These calculated values have been blurred a little, so none is exact

Crystal, Space group, System, Theory, Remark, Result
β-Si3N4, P63/m, Mg on Si's site next to P on Si's site, approximate HSE06, -, transition level above valence band (-1/-3) 4.84 eV
GaN, -, pair made of a boron atom occupying a gallium lattice site and a gallium vacancy, approximate HSE06, B_Ga–v_Ga can rearrange into a lower defect, transition level above valence band (-2/-3) 2.06 eV
alpha-Al2O3, R-3c, F on O's site next to N on O's site, approximate HSE06, -, transition level above valence band (+1/0) 2.29 eV
ZrSiO4, I41/amd, P on Si's site next to a vacancy of Si, approximate HSE06, the host may rearrange around P_Si–v_Si(+3); P_Si–v_Si(+3) has rearranged away from the named sites; the host may rearrange around P_Si–v_Si(+2); P_Si–v_Si can rearrange into a lower defect; a lower state of P_Si–v_Si(+2) may be missing; a lower state of P_Si–v_Si(+3) may be missing, transition level above valence band (+3/+2) 0.52 eV